Surrogate-model predictions for known or invented materials (not simulated directly)

crystal	space group	system	method	result
non-crystalline Si27.3Y8.2O60N4.5	-	-	an ML model of a learned potential	mass per unit volume 2.9 g/cm3
manganese	I41/amd	dilute Pd impurity	ML-r2SCAN meta-GGA	impurity solution energy relative to its pure element -0.7 eV